Surrogate-model predictions for real and hypothetical materials (not first-principles results).

ML-DFT (r2SCAN) run on Sc2LaTlTe4 (Cmmm) finished: mean atomic volume = 31.6 Å³ per atom
ML-DFT (r2SCAN) run on trigonal Al₃In₂Mg₆Pd₅ (P321) finished: lowest volume plasmon energy Ep = 12.8 eV